These notes report only estimates from a machine-learned model of what the named methods would give, not calculations or measurements. Some random noise has been added.

When a single C atom replacing Si at the interface of Ti on Si(001) (remark: an idealized interface) is treated with ML-r2SCAN meta-GGA, the interfacial segregation energy is about -1.5 eV.
As for one In atom in place of a host Si atom sitting between the Ti3Au film and the Si(001) surface (remark: an idealized interface), the solute segregation energy (energy with the dopant at its preferred interface site less that with it in the semiconductor) with ML-r2SCAN meta-GGA comes out at -1.7 eV.
ML-r2SCAN meta-GGA | Zr at an interstitial site in the interfacial region of Cu (fcc)/Si(111) (remark: an idealized interface) | segregation energy (best interface site versus semiconductor bulk, negative values favour pile-up) | -1.3 eV
When an overlayer of Co(0001) on ScPO4(100) (zircon structure) with F at 1/4 monolayer coverage at the buried interface (remark: not checked against measurements) is treated with ML-r2SCAN meta-GGA, the relaxed work of separation (impurity left on the energetically preferred surface) is about 0.55 J/m².
For the work of separation (relaxed, with the impurity staying on whichever surface gives the lower energy) of a layer of Nb(110) on a substrate of Ta-terminated Ta2B(001) (CuAl2 structure) with 10.5 atoms/nm² of B sandwiched between them (remark: not checked against measurements), ML-r2SCAN meta-GGA yields 5.6 J/m².
For Cu on Ge's site next to Pd on Ge's site in zinc-blende SiGe (F-43m, an ordered alloy), the binding energy of the complex (positive = bound) for neutral pair from neutral constituents expected from ML-HSE06 hybrid DFT is 0.4 eV.
The value we adopt for the ML-r2SCAN meta-GGA segregation energy (final minus initial energy as the dopant leaves the semiconductor interior for the best interface site) of Al on the Si sublattice at the Si(111) face beneath a layer of Er5Si3 (remark: an idealized interface) is about -1.3 eV.
For diamond-cubic germanium (Fd-3m) containing one Ni atom in an interstitial position attached to a cluster of two Si substituted next to a vacancy, the ML-HSE06 hybrid DFT neutral-interstitial binding energy is about 3.7 eV.
Within ML-r2SCAN meta-GGA, the relaxed work of separation for Pd(111) in contact with NbN(001) (rock salt structure) across an interface containing 7.2 O atoms per square nanometre (remark: not checked against measurements) comes to about 0.90 J/m².
For a substitutional Mg atom sitting between the Sr5Ge3 (relaxed from COD 8101451) film and the Si(110) surface (remark: an idealized interface), we find the ML-r2SCAN meta-GGA segregation energy (dopant energy at the best interface site minus that inside the semiconductor) to be -3.3 eV.
When the interface between Ru(0001) and Zr-terminated CaZrO3(010) (orthorhombic perovskite structure) containing B impurities at 1.0e15 cm⁻² (remark: not checked against measurements) is treated with ML-r2SCAN meta-GGA, the work of separation is 2.48 J/m².
With exchange and correlation described by ML-HSE06 hybrid DFT, the binding energy for neutral defects (positive means attraction) for a defect pair of an interstitial tungsten atom and oxygen on the silicon site in zinc-blende Si0.5Ge0.5 (F-43m, chemically ordered alloy) is about 2.10 eV.
For interstitial Fe next to interstitial Fe in zinc-blende SiGe (F-43m, an ordered alloy), the binding energy (positive if they attract) (between neutral defects) at the ML-HSE06 hybrid DFT level of theory is 0.8 eV.
The entry for Cl in an interstitial position neighboring Co in an interstitial position (Clᵢ–Coᵢ) in beta-gallium oxide records the ML-HSE06 hybrid DFT E_bind for neutral defects (energy released on pairing) as 3.1 eV.
Result for interstitial Na in the interfacial region of Ti2Pd/Si(110) (remark: an idealized interface), ML-r2SCAN meta-GGA level, segregation energy (energy change on moving the dopant from inside the semiconductor to its most stable interface site): -1.50 eV.
Question: For TiN(001) bonded to MoSi2(001) (molybdenum disilicide structure) with F at an areal density of 14.7 nm^-2 in between (remark: this method has passed no lab check, and failed one on pairs that react), what is the work of adhesion (energy per area to part the interface into relaxed surfaces, leaving the impurity where the energy is lower) in ML-r²SCAN+rVV10? Answer: about 1.40 J/m².
Based on ML-HSE06 hybrid DFT, the defect-defect binding energy for the Sn_Mo substitutional defect paired with a single Al adatom at nearest-neighbour distance in monolayer MoSe2 (remark: all defects neutral) is estimated at 2.09 eV.
ML-r2SCAN meta-GGA predicts the relaxed work of separation (impurity left on the energetically preferred surface) for Ru(0001) bonded to CaF2(111) (fluorite structure) with 9.0 atoms of F per square nanometre in between (remark: not checked against measurements) to be about 0.5 J/m².
